- Pm-3m CoGa(111) on Fd-3m MgSc2S4(110): ML-r2SCAN+rVV10 (remark: this method failed a lab check) work of separation 1.73 J m⁻²
- Hf11RhPt24 (R-3m), (10-11) surface: ML-r²SCAN E_vac − EF 4.68 eV